A fitted model's guesses for materials that may not exist (not calculations):

- trigonal ScGaO₂ [No. 147], (101̄1)-oriented surface: ML-BEEF-vdW, on RPBE's structures adsorption energy of CO by BEEF-vdW -0.44 eV
- monoclinic Ca₃PtAl₃ [No. 12], (100)-oriented surface: ML-DFT-r2SCAN adsorption energy of H2O by r2SCAN -0.86 eV
- interface of In₀.₆₈₇₅Ga₀.₃₁₂₅As₀.₈₁₂₅P₀.₁₈₇₅ with In₀.₃₁₂₅Al₀.₆₂₅Ga₀.₀₆₂₅As₀.₉₃₇₅P₀.₀₆₂₅, strained to In₀.₃₁₂₅Ga₀.₆₈₇₅P (110): ML-HSE06 + spin-orbit coupling (remark: this method failed a lab check) hole barrier from the first layer into the second 0.40 eV
- tetragonal ZrP₂O₈ [No. 118]: ML-r2SCAN+rVV10 bulk modulus 90 GPa
- monoclinic K₅Ac₃Si₅Bi₂O₂₀ [No. 9], calculated at 300 K: ML-DFT-r2SCAN isotopically pure lattice thermal conductivity 0.86 W/(m K)
- YCo2Ni4Sn7 [Imm2]: ML-DFT-r2SCAN shear modulus 58 GPa
- trigonal Ru₃Al₂Ge [No. 164]: ML-DFT-r2SCAN shear modulus 123 GPa
- cubic Cd₄Te₃Se [No. 215], migration of the Cd interstitial, ion charge: 2, path: the easiest: ML-r2SCAN+rVV10 on a learned potential's paths migration barrier 0.51 eV
- orthorhombic Li₂Co₅Sn₃ [No. 36]: ML-DFT-r2SCAN formation energy 0.04 eV per atom
- monoclinic Fe₂Pt₆Au [No. 12], (203̄)-oriented surface: ML-DFT-r2SCAN surface energy 1.65 J/m²
- interface of AlGaP (Al fraction 0.875) with AlAsP (P fraction 0.8125), strained to In₀.₁₂₅Al₀.₈₇₅As (001): ML-HSE06 + spin-orbit coupling (remark: this method failed a lab check) electron barrier from the first layer into the second 0.02 eV
- VNi₂Ga on an AlP(001) substrate: ML-r2SCAN with HSE06 band edges (remark: this method failed a lab check) electron barrier 0.62 eV
- Y2Nb4In3O3 [Cmcm]: ML-DFT-r2SCAN shear modulus 59 GPa
- SrNb2O6 [Pbcn], (010) surface: ML-DFT-PBEsol ionization potential 7.25 eV
- crystalline MoTi gate electrode on a-Al₂O₃: ML-DFT-r2SCAN (remark: a learned potential made the glass; this method failed a lab check) effective work function 4.01 eV
- Fr3Ga6O10Cl [R3m], (11-20) surface: ML-r2SCAN+rVV10 ionization potential 5.22 eV
- cubic GeAs₄S₈ [No. 216]: ML-DFT-r2SCAN hole mass 0.78 m_e
- Sc7Co2Re7Ag [Fm-3m]: ML-DFT-r2SCAN shear modulus 65 GPa
- a-TiO₂–SrO (73 mol% TiO₂, 27 mol% SrO): ML-r2SCAN+rVV10 (remark: a learned potential made the glass) formation energy -3.37 eV/atom
- rhombohedral PbZr₂SnSe₆ [No. 148], (101̄4)-oriented surface: ML-DFT-r2SCAN ionization potential 5.30 eV
- Al0.9375Ga0.0625As/In0.375Al0.625P on InP(110): ML-HSE06 + spin-orbit coupling (remark: this method failed a lab check) electron barrier from the first layer into the second -0.19 eV
- orthorhombic BaCaZnAs₂ [No. 36]: ML-DFT-HSE06 estimated band gap 1.02 eV
- interface of GaAsSb (Sb fraction 0.125) with In₀.₁₂₅Al₀.₆₈₇₅Ga₀.₁₈₇₅As₀.₁₂₅P₀.₈₇₅, strained to Zn₀.₃₇₅Cd₀.₆₂₅Se (001): ML-HSE06 + spin-orbit coupling (remark: this method failed a lab check) hole barrier from the first layer into the second 0.70 eV
- a-La₂O₃–Nb₂O₅–Al₂O₃ (36 mol% La₂O₃, 35 mol% Nb₂O₅, 29 mol% Al₂O₃): ML-r2SCAN with HSE06's shift (remark: a learned potential made the glass; this method failed a lab check) estimated Tauc gap 4.68 eV